Estimates, from a fitted model

For each compound: ML-estimated Vickers hardness H_V [gigapascals]; ML-estimated formation enthalpy [eV/atom]; ML-estimated Debye temperature Θ_D [K]; ML-estimated atomic volume [Å³]; ML-estimated bulk modulus K [GPa]
Ga25Cd21: 1.5, 0.00, 196, 20.4, 55
Ag2InLaS4: 1.6, -1.04, 221, 22.6, 53
Lu1.8Gd1.2Al5O12: 14, -3.66, 606, 10.72, 188
SiC0.9801N0.0099: 29, -0.35, 1101, 10.35, 218
ZnSbS (space group P213): 2.9, -0.48, 259, 23.1, 49.3
Sb2Se5: 0.73, -0.17, 166, 27.6, 20.8
Y3Nb3MoN7: 18, -1.49, 550, 11.79, 243
Pr2Mn17C1.593N0.177 (space group R-3m): 6.7, -0.14, 368, 13.70, 111
La2Ti: 0.9, -0.01, 175, 30.4, 35.9
GaHfGe: 4.6, -0.58, 324, 17.54, 115
Ir2C: 12, 0.10, 336, 11.92, 325
nickel pernitride (NiN2) (space group Pnnm): 13, 0.25, 626, 8.51, 195
CoCa: 1.8, 0.02, 243, 24.9, 39.2
RuZr3: 5.1, -0.36, 263, 20.4, 120
MnSb6O10: 2.9, -1.54, 265, 16.29, 41.4
Si0.12TeSn0.88: 0.76, -0.29, 183, 31.3, 34.6
Cu3Nd2RbN5: 5.5, -0.49, 327, 15.30, 82
Bi2Ba2Te2S3: 1.1, -1.17, 190, 31.8, 37.7
N5CdAs: 2.8, 0.48, 282, 15.08, 38.5
Pb3Ir2: 3.0, 0.00, 157, 21.9, 106
Hf0.97Nb0.03Te: 3.4, -0.82, 258, 23.2, 99
Ta0.96Re0.04: 2.3, -0.04, 266, 17.95, 208
HgAu: 0.58, -0.06, 112, 19.27, 84
V3.62Ge0.38: 7.1, -0.19, 469, 13.77, 172
PrSrCsSe3: 1.6, -2.07, 191, 33.8, 31.7
Sr3Ge4: 3.1, -0.59, 260, 27.5, 47.0
AlCeAs2: 5.3, -1.11, 282, 24.1, 73
Ti0.07Hf0.93C: 29, -1.08, 570, 12.62, 242
YNi3.24F1.76 (space group P6/mmm): 5.7, -1.54, 390, 13.14, 129
Ta0.56Zr0.44C: 25, -0.94, 640, 11.66, 283
AlCN3: 8, -0.45, 678, 10.61, 102
CuHoSrS3: 2.9, -1.92, 287, 21.6, 63